# Surrogate-model predictions for possibly hypothetical materials

Crystal, Space group, Method, Electronic polarisability [Å³ per formula unit]
K2MgZr2S6, C2/m, ML-r2SCAN and r2SCAN+rVV10, 36
Ca3Al2N4, P212121, ML-r2SCAN meta-GGA, 17
NiSeO₃ (nickel(II) selenite), Pnma, ML-r2SCAN+U and HSE06, 7
Li₂Sn₂Se₃, C2/c, ML-r2SCAN and r2SCAN+rVV10, 30